* monolayer WS2 on In(001): ML-r2SCAN+rVV10 with HSE06 band edges (remark: this method failed a lab check) n-type barrier height 0.5 eV
* NiSi2(110)/1L WS2 contact: ML-r2SCAN+rVV10 with HSE06 band edges (remark: this method failed a lab check) n-type barrier height 1.0 eV
* VTe2/1L PtS2 contact: ML-r2SCAN+rVV10 with HSE06 band edges (remark: this method failed a lab check) n-type barrier height 0.7 eV
* monolayer MoTe2 on Pb(110): ML-r2SCAN+rVV10 with HSE06 band edges (remark: this method failed a lab check) n-type barrier height 0.4 eV
* Pb(100)/1L MoSe2 contact: ML-r2SCAN+rVV10 with HSE06 band edges (remark: this method failed a lab check) n-type barrier height 0.5 eV
* VSe2/1L ZrS3 contact: ML-r2SCAN+rVV10 with HSE06 band edges (remark: this method failed a lab check) n-type barrier height 0.5 eV
* Mo(100)/1L SnSe2 contact: ML-r2SCAN+rVV10 with HSE06 band edges (remark: this method failed a lab check) n-type barrier height 0.3 eV
* Pd(110)/1L Sb2Te3 contact: ML-r2SCAN+rVV10 with HSE06 band edges (remark: this method failed a lab check) n-type barrier height 0.1 eV
* Ru(10-10)/1L Bi2Se3 contact: ML-r2SCAN+rVV10 with HSE06 band edges (remark: this method failed a lab check) n-type barrier height -0.4 eV
* monolayer α-In2Se3 (tetrahedral In down) on Ni(111): ML-r2SCAN+rVV10 with HSE06 band edges (remark: this method failed a lab check) n-type barrier height 0.3 eV
* NiSi2(111)/1L PdSe2 contact: ML-r2SCAN+rVV10 with HSE06 band edges (remark: this method failed a lab check) n-type barrier height 1.0 eV
* HfSiS/1L ZrNCl contact: ML-r2SCAN+rVV10 with HSE06 band edges (remark: this method failed a lab check) n-type barrier height 0.3 eV
* Nb2CS2/1L MoSSe (Se side down) contact: ML-r2SCAN+rVV10 with HSE06 band edges (remark: this method failed a lab check) n-type barrier height 1.7 eV
* Al(111)/1L SnS2 contact: ML-r2SCAN+rVV10 with HSE06 band edges (remark: this method failed a lab check) n-type barrier height 0.9 eV
* Ag(100)/1L ZrS3 contact: ML-r2SCAN+rVV10 with HSE06 band edges (remark: this method failed a lab check) n-type barrier height 0.1 eV
* graphite/1L BiOBr contact: ML-r2SCAN+rVV10 with HSE06 band edges (remark: this method failed a lab check) n-type barrier height -0.2 eV
* Os(10-10)/1L PdS2 contact: ML-r2SCAN+rVV10 with HSE06 band edges (remark: this method failed a lab check) n-type barrier height 1.0 eV
* Ag(100)/1L GeS contact: ML-r2SCAN+rVV10 with HSE06 band edges (remark: this method failed a lab check) n-type barrier height 0.8 eV
* Cu3Au(111)/1L WSSe (S side down) contact: ML-r2SCAN+rVV10 with HSE06 band edges (remark: this method failed a lab check) n-type barrier height 0.5 eV
* graphite/1L GaSe contact: ML-r2SCAN+rVV10 with HSE06 band edges (remark: this method failed a lab check) n-type barrier height 1.2 eV
* monolayer TiS3 on Cu3Au(111): ML-r2SCAN+rVV10 with HSE06 band edges (remark: this method failed a lab check) n-type barrier height 0.2 eV
* TiTe2/1L ZrSe2 contact: ML-r2SCAN+rVV10 with HSE06 band edges (remark: this method failed a lab check) n-type barrier height 0.3 eV
* 1T-TaSe2/1L ZrSe3 contact: ML-r2SCAN+rVV10 with HSE06 band edges (remark: this method failed a lab check) n-type barrier height 0.5 eV
* monolayer MoSSe (S side down) on IrTe2: ML-r2SCAN+rVV10 with HSE06 band edges (remark: this method failed a lab check) n-type barrier height 0.6 eV